# Estimates from a network trained on simulations for possibly hypothetical materials (not first-principles results)

According to ML-r2SCAN+rVV10, Mg<sub>6</sub>Zn<sub>2</sub>TeSe<sub>2</sub>S<sub>5</sub> [P-4m2, tetragonal] has a m<sub>h</sub>* of 0.91 m0. According to ML-r2SCAN+rVV10, K<sub>8</sub>I<sub>3</sub>Br<sub>4</sub>Cl [R-3m, rhombohedral] has a m<sub>h</sub>* of 3.5 m0.